Estimates from a network trained on simulations for real and hypothetical materials (not first-principles results).

## Ba₉Te₂Ru₂W₆O₃₈ (P1, triclinic), tungsten vacancy defect (Vac_W), under the most favorable growth conditions for the defect
ML-r²SCAN with HSE06 band edges results
remark: further charges may be stable
defect formation energy at mid-gap: 3.56 eV

## AlSiO₃ (P3̄1m, trigonal), bromine dopant on an oxygen site (Br_O), under the most favorable growth conditions for the defect
ML-r²SCAN with HSE06 band edges results
remark: further charges may be stable
defect formation energy at mid-gap: 2.89 eV

## HfS₂ (hafnium(IV) sulfide) (R3̄m, rhombohedral), phosphorus dopant on a sulfur site (P_S), under the most favorable growth conditions for the defect
ML-r²SCAN+rVV10 with HSE06 band edges results
remark: further charges may be stable
defect formation energy at mid-gap: 1.73 eV

## potassium sodium telluride KNaTe (Pnma, orthorhombic), nitrogen dopant on a tellurium site (N_Te), under the most favorable growth conditions for the defect
ML-r²SCAN+rVV10 with HSE06 band edges results
remark: further charges may be stable
defect formation energy at mid-gap: 2.85 eV

## ZrAuIn (F-43m), Mn on In's site, in the growth that favours it most
ML-r²SCAN with HSE06 band edges results
remark: further charges may be stable
defect formation energy at mid-gap: 1.28 eV

## NaCl·H₂O (Cmcm, orthorhombic), interstitial chlorine (Clᵢ), under the most favorable growth conditions for the defect
ML-r²SCAN with HSE06 band edges results
remark: further charges may be stable
defect formation energy at mid-gap: 2.03 eV

## palladium tin oxide Pd₂Sn₃O₈ (C2/m, monoclinic), aluminum dopant on a tin site (Al_Sn), under the most favorable growth conditions for the defect
ML-r²SCAN+rVV10 with HSE06 band edges results
remark: further charges may be stable
defect formation energy at mid-gap: 0.60 eV

## YBi3Te6 (P21/m), Bi vacancy, in the growth that favours it most
ML-r²SCAN+rVV10 with HSE06 band edges results
remark: further charges may be stable
defect formation energy at mid-gap: 0.68 eV

## Ba₅Se₄S (Immm, orthorhombic), fluorine dopant on a sulfur site (F_S), under the most favorable growth conditions for the defect
ML-r²SCAN+rVV10 with HSE06 band edges results
remark: further charges may be stable
defect formation energy at mid-gap: -0.56 eV

## Cd₂GeSiP₄ (I4̄, tetragonal), neodymium dopant on a cadmium site (Nd_Cd), under the most favorable growth conditions for the defect
ML-r²SCAN with HSE06 band edges results
remark: further charges may be stable
defect formation energy at mid-gap: 1.88 eV

## Ag₃PS₄ (silver orthothiophosphate) (Pmn2₁, orthorhombic), bromine dopant on a sulfur site (Br_S), under the most favorable growth conditions for the defect
ML-r²SCAN with HSE06 band edges results
remark: further charges may be stable
defect formation energy at mid-gap: 1.34 eV

## Ag₂MgSnTe₃Se (Cm, monoclinic), silver vacancy defect (Vac_Ag), under the most favorable growth conditions for the defect
ML-r²SCAN+rVV10 with HSE06 band edges results
remark: further charges may be stable
defect formation energy at mid-gap: 0.27 eV

## Rh2O3(II)-type gallium sesquioxide, interstitial oxygen (Oᵢ), under the most favorable growth conditions for the defect
ML-r²SCAN with HSE06 band edges results
remark: further charges may be stable
defect formation energy at mid-gap: 4.45 eV

## lanthanum copper indium selenide La₂CuInSe₅ (Pnma, orthorhombic), nitrogen dopant on a selenium site (N_Se), under the most favorable growth conditions for the defect
ML-r²SCAN+rVV10 with HSE06 band edges results
remark: further charges may be stable
defect formation energy at mid-gap: 2.75 eV

## SiC (P63mc), Mg on Si's site, in the growth that favours it most
ML-r²SCAN with HSE06 band edges results
remark: further charges may be stable
defect formation energy at mid-gap: 3.21 eV

## Te₄S₂O₁₃ (Pm, monoclinic), oxygen vacancy defect (Vac_O), under the most favorable growth conditions for the defect
ML-r²SCAN with HSE06 band edges results
remark: further charges may be stable
defect formation energy at mid-gap: 1.17 eV

## lithium gallium tungsten oxide LiGaW₂O₈ (P2/c, monoclinic), silicon dopant on a gallium site (Si_Ga), under the most favorable growth conditions for the defect
ML-r²SCAN with HSE06 band edges results
remark: further charges may be stable
defect formation energy at mid-gap: 0.28 eV

## SrWO₄ (strontium tungsten oxide) (P4/nbm, tetragonal), silver dopant on a strontium site (Ag_Sr), under the most favorable growth conditions for the defect
ML-r²SCAN with HSE06 band edges results
remark: further charges may be stable
defect formation energy at mid-gap: 1.06 eV

## BaF₂ (barium difluoride) (R3, rhombohedral), potassium dopant on a barium site (K_Ba), under the most favorable growth conditions for the defect
ML-r²SCAN with HSE06 band edges results
remark: further charges may be stable
defect formation energy at mid-gap: -1.78 eV

## magnesium zinc sulfide MgZn₃S₄ (Pmn2₁, orthorhombic), fluorine dopant on a sulfur site (F_S), under the most favorable growth conditions for the defect
ML-r²SCAN+rVV10 with HSE06 band edges results
remark: further charges may be stable
defect formation energy at mid-gap: 1.31 eV

## GdLuZn₂Ag₂Te₆ (P31m, trigonal), lutetium vacancy defect (Vac_Lu), under the most favorable growth conditions for the defect
ML-r²SCAN+rVV10 with HSE06 band edges results
remark: further charges may be stable
defect formation energy at mid-gap: 0.33 eV

## SrMg₂Bi₂ intermetallic (P3̄m1, trigonal), cobalt dopant on a magnesium site (Co_Mg), under the most favorable growth conditions for the defect
ML-r²SCAN+rVV10 with HSE06 band edges results
remark: further charges may be stable
defect formation energy at mid-gap: 1.40 eV

## Ag₂HgGeTe₃S (Cm, monoclinic), hydrogen interstitial (Hᵢ)
an ML model of the study of a defect (r²SCAN+rVV10, against HSE06's band edges) results
remark: further charges may be stable
defect formation energy at mid-gap under the most favorable growth conditions: 1.20 eV

## Nb₂O₃SeI₄ (P1, triclinic), hydrogen interstitial (Hᵢ)
an ML model of the study of a defect (r²SCAN+rVV10, against HSE06's band edges) results
remark: further charges may be stable
defect formation energy at mid-gap under the most favorable growth conditions: 1.31 eV